Estimates from a network trained on simulations for materials that may not exist (not simulated directly).

We ran ML-r2SCAN+rVV10 on tetragonal BaCd2Sb2 [I41/amd] and found that its mean electron effective mass is 0.261 m_e. When trigonal AgZn7Ga4 [P-3m1] is calculated with ML-DFT-r2SCAN, the predicted band gap is 0.00 eV. When an amorphous SiO2/HfO2 stack with an oxide layer whose cations are 75% tin and 25% zirconium is calculated with ML-DFT-r2SCAN (remark: a learned potential made the glass; this method failed a lab check; the HfO2 is largely crystalline), the threshold shift is -0.057 V. We ran ML-DFT-r2SCAN on an amorphous SiO2/HfO2 stack with an oxide layer whose cations are 75% europium and 25% holmium (remark: a learned potential made the glass; this method failed a lab check; the HfO2 is largely crystalline) and found that its threshold shift is -0.397 V. When an amorphous SiO2/HfO2 stack with an oxide layer whose cations are 75% lead and 25% molybdenum is calculated with ML-DFT-r2SCAN (remark: a learned potential made the glass; this method failed a lab check; the HfO2 is largely crystalline), the threshold shift is -0.751 V. We ran ML-r2SCAN+rVV10 with HSE06 band edges on F-43m CdSe(111)A on Amm2 BaTiO3(100) and found that its valence offset (film less substrate) is 2.31 eV. When monoclinic CaMo2SO9 [P21] is calculated with ML-DFT-HSE06, the predicted band gap is 3.48 eV. We ran ML-r2SCAN+rVV10 with HSE06 band edges on R-3 MgTiO3(01-12) on Fd-3m MgAl2O4(110) and found that its valence offset (film less substrate) is 0.04 eV. When Si-Mg-O-N glass (cation ratio Si:Mg = 73:27, N/(N+O) = 0.23) is calculated with an ML model of a learned potential, the density is 2.61 g/cm³. We ran ML-DFT-r2SCAN on Sc6RhBi2 [P-62m] and found that its formation energy is -0.69 eV/atom. When NbNaTe2Cl6O2F8 [Pm] is calculated with ML-DFT-r2SCAN, the formation energy is -1.97 eV/atom. When single-layer MoSSe (S side down) in contact with Pb(110) is calculated with ML-r2SCAN+rVV10, the unrelaxed work of separation is 0.48 J/m².